Estimated by a model fitted to DFT

Task: estimate the ML-predicted HSE06 result for Ag replacing a Si atom paired with Mg replacing a Si atom in alpha-quartz SiO2 (space group P3221).
Answer: complex binding energy for total charge -1 3.07 eV